Learned estimates of DFT results (not calculations):

Calculations on the barium rhodium ruthenium oxide Ba2RhRuO6 (space group R-3, No. 148) with ML-r2SCAN yield a minimal lattice thermal conductivity (k_min) of 1.20 W/mK.
With ML-r2SCAN, we obtain for intermetallic ZnNiAgPt (space group Cmcm, No. 63) (remark: probably metallic, and in good metals electrons carry most of the heat) a minimal lattice thermal conductivity (k_min) of 0.804 W/mK.
Calculations on CrTiO4(SeO4) (space group Cm, No. 8) with ML-r2SCAN yield a minimal lattice thermal conductivity (k_min) of 0.95 W/mK.
Calculations on the zirconium tin nitride Zr4SnN3 (space group P6_3/mmc, No. 194) with ML-r2SCAN (remark: probably metallic, and in good metals electrons carry most of the heat) yield a minimal lattice thermal conductivity (k_min) of 1.33 W/mK.
Calculations on Mn5V3Ir2Pd4Au3 (space group P3m1, No. 156) with ML-r2SCAN (remark: probably metallic, and in good metals electrons carry most of the heat) yield a minimal lattice thermal conductivity (k_min) of 0.785 W/mK.
Calculations on the lead tantalum sulfide Pb3Ta2S4 (space group Immm, No. 71) with ML-r2SCAN+rVV10 (remark: probably metallic, and in good metals electrons carry most of the heat) yield a minimal lattice thermal conductivity (k_min) of 0.436 W/mK.
Calculations on intermetallic PrCoGa (space group Pnma, No. 62) with ML-r2SCAN (remark: probably metallic, and in good metals electrons carry most of the heat) yield a minimal lattice thermal conductivity (k_min) of 0.662 W/mK.
With ML-r2SCAN, we obtain for intermetallic SrAg2Ga3 (space group Cmcm, No. 63) (remark: probably metallic, and in good metals electrons carry most of the heat) a minimal lattice thermal conductivity (k_min) of 0.611 W/mK.
Calculations on intermetallic La2Co2In (space group Immm, No. 71) with ML-r2SCAN (remark: probably metallic, and in good metals electrons carry most of the heat) yield a minimal lattice thermal conductivity (k_min) of 0.474 W/mK.
With ML-r2SCAN, we obtain for BaCaLaTiMn12 (space group R-3m, No. 166) (remark: probably metallic, and in good metals electrons carry most of the heat) a minimal lattice thermal conductivity (k_min) of 0.713 W/mK.
With ML-r2SCAN, we obtain for Pt5In2 (space group Cccm) (remark: probably metallic, and in good metals electrons carry most of the heat) a minimal lattice thermal conductivity (k_min) of 0.640 W/mK.
Calculations on intermetallic Ca2Ru2In3 (space group P-1, No. 2) with ML-r2SCAN (remark: probably metallic, and in good metals electrons carry most of the heat) yield a minimal lattice thermal conductivity (k_min) of 0.595 W/mK.
With ML-r2SCAN, we obtain for La4Y3 (space group Immm) (remark: probably metallic, and in good metals electrons carry most of the heat) a minimal lattice thermal conductivity (k_min) of 0.347 W/mK.
Calculations on the yttrium silver germanide Y3Ag2Ge4 (space group C2/m, No. 12) with ML-r2SCAN (remark: probably metallic, and in good metals electrons carry most of the heat) yield a minimal lattice thermal conductivity (k_min) of 0.704 W/mK.
With ML-r2SCAN, we obtain for the calcium rhodium telluride CaRhTe3 (space group P2_1/m, No. 11) (remark: probably metallic, and in good metals electrons carry most of the heat) a minimal lattice thermal conductivity (k_min) of 0.422 W/mK.
With ML-r2SCAN, we obtain for the silver selenide Ag2Se (space group Fd-3m, No. 227) a minimal lattice thermal conductivity (k_min) of 0.292 W/mK.
With ML-r2SCAN, we obtain for HfZr3V8 (space group P3m1) (remark: probably metallic, and in good metals electrons carry most of the heat) a minimal lattice thermal conductivity (k_min) of 0.619 W/mK.
Calculations on the niobium manganese selenide Nb2MnSe6 (space group C2/m, No. 12) with ML-r2SCAN+rVV10 (remark: probably metallic, and in good metals electrons carry most of the heat) yield a minimal lattice thermal conductivity (k_min) of 0.507 W/mK.
Calculations on HfY2Rh2PdAl3 (space group Amm2, No. 38) with ML-r2SCAN (remark: probably metallic, and in good metals electrons carry most of the heat) yield a minimal lattice thermal conductivity (k_min) of 0.740 W/mK.
With ML-r2SCAN+U, we obtain for CuFe2(PO4)2(OH)2 (space group P-1, No. 2) a minimal lattice thermal conductivity (k_min) of 1.58 W/mK.
With ML-r2SCAN, we obtain for Sr3Nb2Au4 (space group C2/m) (remark: probably metallic, and in good metals electrons carry most of the heat) a minimal lattice thermal conductivity (k_min) of 0.418 W/mK.
Calculations on intermetallic Pt3Co2Zn3 (space group P-62m, No. 189) with ML-r2SCAN (remark: probably metallic, and in good metals electrons carry most of the heat) yield a minimal lattice thermal conductivity (k_min) of 0.817 W/mK.
With ML-r2SCAN+rVV10, we obtain for Ca6Sb3N (space group Fmm2, No. 42) a minimal lattice thermal conductivity (k_min) of 0.596 W/mK.
Calculations on Sn5Cu7 (space group Cmmm) with ML-r2SCAN (remark: probably metallic, and in good metals electrons carry most of the heat) yield a minimal lattice thermal conductivity (k_min) of 0.669 W/mK.
Calculations on Sr2Rh2Zn3 (space group C2/m) with ML-r2SCAN (remark: probably metallic, and in good metals electrons carry most of the heat) yield a minimal lattice thermal conductivity (k_min) of 0.582 W/mK.
With ML-r2SCAN+U, we obtain for Ni16GeSi15O48 (space group P1, No. 1) a minimal lattice thermal conductivity (k_min) of 1.71 W/mK.
Calculations on SrHfTeO6 (space group P-1, No. 2) with ML-r2SCAN yield a minimal lattice thermal conductivity (k_min) of 0.98 W/mK.
Calculations on Ba8TeAt4N7 (space group Cmce) with ML-r2SCAN yield a minimal lattice thermal conductivity (k_min) of 0.358 W/mK.
With ML-r2SCAN+rVV10, we obtain for LaYSiS5 (space group P4/nmm, No. 129) a minimal lattice thermal conductivity (k_min) of 0.761 W/mK.
Calculations on intermetallic Ca2MgAu2 (space group C2/m, No. 12) with ML-r2SCAN (remark: probably metallic, and in good metals electrons carry most of the heat) yield a minimal lattice thermal conductivity (k_min) of 0.417 W/mK.
Calculations on the zinc cadmium sulfide ZnCdS2 (space group Imm2, No. 44) with ML-r2SCAN+rVV10 yield a minimal lattice thermal conductivity (k_min) of 0.655 W/mK.
With ML-r2SCAN, we obtain for LiSrPrTeO6 (space group Cm, No. 8) a minimal lattice thermal conductivity (k_min) of 1.18 W/mK.